# Estimates from a network trained on simulations for possibly hypothetical materials (not calculations)

Q: What does ML-r2SCAN give for AlGaSb2S8 (space group F222, #22) (remark: without LO-TO splitting)?
A: The highest phonon wavenumber at q = 0 (without LO–TO splitting) is 471 1/cm.

Task: estimate the ML-r2SCAN result for YNbO4 (space group C2/c, #15) (remark: without LO-TO splitting).
Answer: highest phonon wavenumber at q = 0 (without LO–TO splitting) 804 1/cm

Q: What does ML-r2SCAN+rVV10 give for Li3(ZrO3)(ONa) (space group P21/m, #11) (remark: without LO-TO splitting)?
A: The highest phonon wavenumber at q = 0 (without LO–TO splitting) is 751 1/cm.

Q: What does ML-r2SCAN+rVV10 give for Bi2Sn2S5 (space group P-3m1) (remark: without LO-TO splitting)?
A: The highest phonon wavenumber at q = 0 (without LO–TO splitting) is 256 1/cm.

Task: estimate the ML-r2SCAN+rVV10 result for Y6Ge3Sb2Se8S3 (space group P-6m2, #187) (remark: without LO-TO splitting).
Answer: highest phonon wavenumber at q = 0 (without LO–TO splitting) 315 1/cm

Task: estimate the ML-r2SCAN result for MgCuO2 (space group P63cm, #185) (remark: without LO-TO splitting).
Answer: highest phonon wavenumber at q = 0 (without LO–TO splitting) 612 1/cm

Q: What does ML-r2SCAN+rVV10 give for Al4AsP3 (space group Amm2, #38) (remark: without LO-TO splitting)?
A: The highest phonon wavenumber at q = 0 (without LO–TO splitting) is 460 1/cm.

Q: What does ML-r2SCANh give for Si3Ge2O10 (space group Pmm2, #25) (remark: without LO-TO splitting)?
A: The highest phonon wavenumber at q = 0 (without LO–TO splitting) is 1135 1/cm.

Q: What does ML-r2SCAN give for RbScHGaP2O9 (space group P-1, #2) (remark: without LO-TO splitting)?
A: The highest phonon wavenumber at q = 0 (without LO–TO splitting) is 3024 1/cm.

Q: What does ML-r2SCAN give for LuAlO3 (space group P21/m, #11) (remark: without LO-TO splitting)?
A: The highest phonon wavenumber at q = 0 (without LO–TO splitting) is 838 1/cm.

Q: What does ML-r2SCAN+U give for VCoO4 (space group P63, #173) (remark: without LO-TO splitting)?
A: The highest phonon wavenumber at q = 0 (without LO–TO splitting) is 936 1/cm.

Task: estimate the ML-PBEsol+U result for MnS (space group P63/mmc, #194) (remark: without LO-TO splitting).
Answer: highest phonon wavenumber at q = 0 (without LO–TO splitting) 285 1/cm